Properties predicted by machine learning for real and hypothetical materials (not first-principles results):

NaMgF3 (101)/MoP (10-10) interface
functional: ML-r²SCAN+rVV10
remark: this method failed a lab check
work of separation: 0.51 J/m²